Rough figures, taken from calculations and perturbed at random.

In approximate r2SCAN+rVV10, the ideal work of separation (unrelaxed) associated with the hafnium(0001)–monolayer tungsten disulfide interface is about 2.19 J m⁻².
Question: For a B-site vacancy complexed with Al replacing B in hexagonal boron nitride (remark: Al_B–v_B(0) has rearranged away from the named sites; v_B can rearrange into a lower defect), what is the association energy for neutral pair from neutral constituents (positive = bound) in approximate hybrid DFT (HSE06)? Answer: about 2.78 eV.
This section concerns Ta on Zr's site next to Y on Zr's site in monoclinic ZrO2 (P21/c), whose (1+/0) charge transition level above the VBM in approximate PBE0 is 0.63 eV.
With the approximate DFT (r2SCAN) functional, the association energy for (S_{As}–S_{As})^{2+} from S_{As}^{1+} + S_{As}^{1+} (positive = bound) for S replacing As complexed with S replacing As in ZB gallium arsenide works out to -0.26 eV.
The predicted association energy for (Mg_{Ga}–Si_{Ga})^{0} from Mg_{Ga}^{1-} + Si_{Ga}^{1+} (positive = bound) for Mg on Ga's site next to Si on Ga's site in wurtzite GaN (P63mc), using approximate hybrid DFT (HSE06), is 0.62 eV.
The approximate HSE06 + spin-orbit coupling value of the impurity segregation energy from the bulk for As_Si at the a-Ti0.50(Si,Ge)0.50/Si0.5Ge0.5 contact (sample 12, plane 1, site 1, neighbours: 2 Ge, 2 Si) is -1.47 eV.
Note on H in an interstitial position complexed with an O-site vacancy in quartz (silica) (P3221) (remark: v_O–H_i(+3) is lower with its parts further apart; v_O–H_i(+3) may not be converged): association energy for Fermi level at the valence band maximum (positive = bound) with approximate hybrid DFT (HSE06) is -1.4 eV.
Approximate PBE0 puts the (2+/0) charge transition level above the VBM for an O-site vacancy complexed with S replacing O in β-gallium oxide (C2/m) at 2.60 eV.
Going by approximate HSE06 + spin-orbit coupling, the CBM of the second layer relative to the first layer for the junction between Ga0.125Al0.875Sb and Al0.9375In0.0625Sb on a (001) GaSb substrate should be about -0.3 eV.
Evaluating the VBM of the film relative to the substrate for R-3 ZnPtF6(01-12) on R-3m KLuS2(10-14) with approximate r2SCAN+rVV10 with HSE06 band edges gives about -3.8 eV.
The approximate hybrid DFT (HSE06) data give the metastable (1+/0) charge transition level below the CBM for La replacing Al complexed with C replacing O in sapphire (alumina) as 4.86 eV.
The ΔE_seg (Al0.25Ga0.75N bulk → interface) that approximate hybrid DFT (HSE06) assigns to Fe_Al or Fe_Ga at the Al0.25Ga0.75N/GaN(0001) interface (2.85×10¹⁴ per cm²) is 0.00 eV.
According to approximate DFT (r2SCAN), the energy change on moving the impurity from bulk germanium to the interface for the Ge/Si(110) heterojunction with N on an interfacial Ge or Si site (1.59×10¹⁴ per cm²) (remark: another sort of site lies lower) equals about -0.54 eV.
For a system consisting of H in an interstitial position complexed with N replacing O in bixbyite yttrium oxide, the approximate hybrid DFT (HSE06) (0/2−) charge transition level below the CBM is about 1.43 eV.
Approximate r2SCAN+rVV10 ideal work of separation (unrelaxed) for monolayer Bi2Se3 on Ru(0001): 1.55 J m⁻².
Approximate DFT (r2SCAN) ΔE relative to the closest pair (lowest found, q = +2, d = 5.67 Å) for Sn replacing Ga complexed with Si replacing Ga in zinc-blende gallium arsenide: about -0.10 eV.
Result for Mg on Hf's site next to W on Hf's site in HfZrO4 (Pc, an ordered alloy) (remark: some electrons of Mg_Hf–W_Hf(-5) may be the host's own; Mg_Hf–W_Hf(-5) may not be converged), approximate hybrid DFT (HSE06) level, (3−/5−) charge transition level above the VBM: 5.47 eV.
